Estimated by a model fitted to DFT

ML-predicted r2SCAN+rVV10 gives Rb₂S(111) (Fm3̄m) on top of YScO₃(110) (Pnma) an interfacial work of separation of 0.95 J/m2.
ML-predicted r2SCAN+rVV10 predicts that P63/mmc InGaO3(0001) on P-3m1 Ag2BaS2(0001) has an interfacial work of separation of 0.44 J/m2.
ML-predicted r2SCAN+rVV10 gives the Y(0001)–Zr-terminated Zr₂SnC(0001) interface (remark: this method has passed no lab check, and failed one on pairs that react) an interfacial work of separation of 2.67 J/m2.
ML-predicted r2SCAN+rVV10 predicts that NiB(010) (Cmcm) on top of La₂O₂Te(103) (I4/mmm) (remark: this method failed a lab check: work of separation) has an interfacial work of separation of 1.2 J/m2.
ML-predicted r2SCAN+rVV10 predicts that Pd₄S(100) (P4̄2₁c) on top of CaGa₂As₂(101̄4) (R3̄m) (remark: this method failed a lab check: work of separation) has an interfacial work of separation of 2.12 J/m2.
ML-predicted r2SCAN+rVV10 predicts that Cmce CoGe2(111) on Pm-3m Ba3SnO(100) has an interfacial work of separation of 1.72 J/m2.
ML-predicted r2SCAN+rVV10 predicts that PrCd(100) (Pm3̄m) on top of BaMg₂As₂(101̄1) (P3̄m1) (remark: this method failed a lab check: work of separation) has an interfacial work of separation of 1.17 J/m2.
ML-predicted r2SCAN+rVV10 gives TlInSe₂(110) (I4/mcm) on top of SnO₂(110) (P4₂/mnm) an interfacial work of separation of 0.67 J/m2.
ML-predicted r2SCAN+rVV10 predicts that Na(110) on NiGe(210) (MnP structure) (remark: this method has passed no lab check, and failed one on pairs that react) has an interfacial work of separation of 1.45 J/m2.
ML-predicted r2SCAN+rVV10 predicts that Fm-3m YB12(111) on Cmce Ba5Sb4(201) (remark: this method failed a lab check: work of separation) has an interfacial work of separation of 1.68 J/m2.
ML-predicted r2SCAN+rVV10 gives Hf₃AlN(001) (Cmcm) on top of NbB(010) (Cmcm) an interfacial work of separation of 4.37 J/m2.
ML-predicted r2SCAN+rVV10 gives NdZn(111) (Pm3̄m) on top of In₄Te₃(010) (Pnnm) (remark: this method failed a lab check: work of separation) an interfacial work of separation of 1.42 J/m2.
ML-predicted r2SCAN+rVV10 predicts that Pnma Pt2Ge3(100) on I-4 Ni3P(110) has an interfacial work of separation of 2.51 J/m2.
ML-predicted r2SCAN+rVV10 gives Ru₅Si₃(100) (Pbam) on top of YbPd(111) (Pm3̄m) an interfacial work of separation of 3.4 J/m2.
ML-predicted r2SCAN+rVV10 gives ZrSi₂(021) (Cmcm) on top of TiAlN₂(001) (P4/mmm) [rock salt (100)] an interfacial work of separation of 2.11 J/m2.
ML-predicted r2SCAN+rVV10 gives the Re(0001)–LiAlO₂(100) interface (remark: this method failed a lab check: a work of adhesion's change between two substrates) an interfacial work of separation of 0.68 J/m2.
ML-predicted r2SCAN+rVV10 predicts that the Zr(0001)–LiNbO₃(112̄0) interface (remark: this method failed a lab check: a work of adhesion's change between two substrates) has an interfacial work of separation of 2.89 J/m2.
ML-predicted r2SCAN+rVV10 predicts that LaMg₃(110) (Fm3̄m) on top of RbAlF₄(001) (P4/mbm) (remark: this method failed a lab check: work of separation) has an interfacial work of separation of 0.29 J/m2.
ML-predicted r2SCAN+rVV10 predicts that P213 RhSi(100) on P63/mmc ZrNi3(10-11) has an interfacial work of separation of 3.84 J/m2.
ML-predicted r2SCAN+rVV10 predicts that Rh(110) (Fm3̄m) on top of MgTe(101̄0) (P6₃mc) (remark: this method failed a lab check: work of separation) has an interfacial work of separation of 2.09 J/m2.
ML-predicted r2SCAN+rVV10 gives the AgMg(110)–β-gallia-type Ga₂O₃(010) interface (remark: this method failed a lab check: a work of adhesion's change between two substrates) an interfacial work of separation of 2.29 J/m2.
ML-predicted r2SCAN+rVV10 predicts that MnPt(001) (P4/mmm) on top of TiGe₂(111) (Fddd) has an interfacial work of separation of 3.12 J/m2.
ML-predicted r2SCAN+rVV10 predicts that Os(101̄0) (P6₃/mmc) on top of Al₂O₃(100) (C2/m) (remark: this method failed a lab check: work of separation) has an interfacial work of separation of 1.09 J/m2.
ML-predicted r2SCAN+rVV10 gives TaO₂(100) (P4₂/mnm) on top of Ba₂CaWO₆(101) (I4/m) (remark: this method failed a lab check: work of separation) an interfacial work of separation of 1.56 J/m2.
ML-predicted r2SCAN+rVV10 predicts that Cu₂S(101) (P4₃2₁2) on top of Sr₃Ti₂O₇(001) (I4/mmm) has an interfacial work of separation of 0.76 J/m2.
ML-predicted r2SCAN+rVV10 predicts that Pnma NiGe(001) on Fm-3m Rh(111) has an interfacial work of separation of 3.53 J/m2.
ML-predicted r2SCAN+rVV10 predicts that P-3m1 MgBr2(0001) on R-3m AgInO2(11-20) has an interfacial work of separation of 0.32 J/m2.
ML-predicted r2SCAN+rVV10 predicts that the Sn(100)–Ta-terminated Ta₂N(101̄1) interface (remark: this method has passed no lab check, and failed one on pairs that react) has an interfacial work of separation of 3.18 J/m2.
ML-predicted r2SCAN+rVV10 gives Ba₂CaWO₆(112) (I4/m) on top of AgBr(100) (Fm3̄m) an interfacial work of separation of 0.76 J/m2.
ML-predicted r2SCAN+rVV10 gives Fm-3m Ir(100) on R-3m Bi(01-12) an interfacial work of separation of 3 J/m2.
ML-predicted r2SCAN+rVV10 predicts that I4/mmm Mn2Au(110) on Im-3m Na(100) has an interfacial work of separation of 1.05 J/m2.
ML-predicted r2SCAN+rVV10 predicts that Nb(100) (Im3̄m) on top of MoP(101̄0) (P6̄m2) has an interfacial work of separation of 4.89 J/m2.